Machine-learning estimates, not calculations

ML-estimated HSE06 run on In2O3 (space group Ia-3), As migration by the interstitial mechanism, bixbyite, charge -1 finished: migration barrier = 1.28 eV
surrogate HSE06 run on c-boron arsenide, La_B-V_B finished: pair binding energy (isolated defects minus complex) for La_B⁰ + V_B⁰ + h⁺ → (La_B-V_B)⁺¹ = 1.31 eV
ML-r2SCAN run on silicon carbide (space group P6_3mc), diffusion of Si-site Ni via Si vacancies, 4H, -2 charge state finished: migration barrier = 3.43 eV
surrogate HSE06 run on monoclinic zirconia (space group P2_1/c), Cl_O-Sn_Zr (remark: shallow levels aren't counted) finished: trap level E_t − E_v (+3/+1) = 0.43 eV
surrogate HSE06 run on calcium fluoride (space group Fm-3m), I_F-V_F finished: pair binding energy (isolated defects minus complex) for I_F⁰ + V_F⁻¹ → (I_F-V_F)⁻¹ = 1.21 eV
estimated HSE06 run on β-silicon nitride (space group P6_3/m), P_Si-Sr_Si finished: pair binding energy (isolated defects minus complex) for neutral defects = 4.54 eV
ML-estimated HSE06 run on molybdenum disulfide (space group P6_3/mmc), Sc interstitial migration, bulk 2H, +3 charge state finished: migration barrier = 1.26 eV
ML-predicted HSE06 run on 2H-tungsten disulfide (space group P6_3/mmc), As_S-V_W finished: pair binding energy (isolated defects minus complex) for As_S⁻¹ + V_W⁻² → (As_S-V_W)⁻³ = -0.06 eV